Neural-network predictions for known or invented materials (not calculations).

With ML-r2SCAN, we obtain for a V3Ge contact on GaN(0001) a γ_int of 1.12 J/m2. Calculations on an YC2 contact on GaP(001) with ML-r2SCAN yield a γ_int of -0.25 J/m2. Calculations on an Au2Ga contact on GaN(0001) with ML-r2SCAN yield a γ_int of 0.93 J/m2. Calculations on a Hf2Ga contact on InGaP2(001) with ML-r2SCAN yield a γ_int of -0.27 J/m2. Calculations on a CuGa2 contact on In2AsP(110) with ML-r2SCAN yield a γ_int of 0.62 J/m2. Calculations on a Ti3Ga contact on O-terminated diamond(001) with ML-r2SCAN yield a γ_int of -5.71 J/m2. Calculations on a PdSn contact on Si(110) with ML-r2SCAN yield a γ_int of 0.66 J/m2. With ML-r2SCAN, we obtain for Sc3CoC4 on AlSb(110) a γ_int of 0.34 J/m2. Calculations on an YNi contact on InP(110) with ML-r2SCAN yield a γ_int of -1.76 J/m2. Calculations on a V3Si contact on α-Ga2O3(11-20) with ML-r2SCAN yield a γ_int of -1.77 J/m2. Calculations on RhSi on ZnO(0001) with ML-r2SCAN yield a γ_int of 0.65 J/m2. Calculations on an Ag3Sn contact on InAlAs2(001) with ML-r2SCAN yield a γ_int of 0.63 J/m2. With ML-r2SCAN, we obtain for Ti2Ga on AlGaAs2(001) a γ_int of 0.44 J/m2. Calculations on Ti2Pd3 on InAlAs2(001) with ML-r2SCAN yield a γ_int of 0.41 J/m2. Calculations on an YSb contact on Si(111), with interfacial Pd with ML-r2SCAN yield a γ_int of 0.31 J/m2. Calculations on a Rh2Si contact on H-terminated diamond(110) with ML-r2SCAN yield a γ_int of 0.80 J/m2. Calculations on a CrB contact on InP(110) with ML-r2SCAN yield a γ_int of 1.92 J/m2. Calculations on an Au contact on InGaAs2(001) with ML-r2SCAN yield a γ_int of 0.50 J/m2. With ML-r2SCAN, we obtain for MnSi on BeTe(110) a γ_int of 2.33 J/m2. With ML-r2SCAN, we obtain for a Sc3RuC4 contact on CdTe(110) a γ_int of -0.08 J/m2. Calculations on a ScPd2Ga contact on InP(110) with ML-r2SCAN yield a γ_int of 0.25 J/m2. Calculations on a VPt3 contact on InP(110) with ML-r2SCAN yield a γ_int of 0.36 J/m2. Calculations on a Co2Si contact on GaP(110) with ML-r2SCAN yield a γ_int of 1.41 J/m2.